# Values estimated by a neural network

When the (21-1) facet of Lu<sub>2</sub>MoO<sub>6</sub> (space group P2/c) is calculated with ML-r²SCAN, the γ<sub>surf</sub> is 1.01 J/m2.
When the (113) facet of LaFeGeSi (space group P2<sub>1</sub>/m) is calculated with ML-r²SCAN, the γ<sub>surf</sub> is 1.11 J/m2.
When the (101) facet of AgBi<sub>2</sub>F<sub>12</sub> (space group P-1) is calculated with ML-r2SCAN+rVV10, the γ<sub>surf</sub> is 0.22 J/m2.
We ran ML-r²SCAN on the (001) facet of Mo<sub>5</sub>Au<sub>2</sub> (space group I4/mmm) and found that its γ<sub>surf</sub> is 1.18 J/m2.